ML-HSE06 hybrid DFT predicts that ordered MgTe₀.₅S₀.₅ (space group P3m1) has an estimated band gap E_g of 2.42 eV.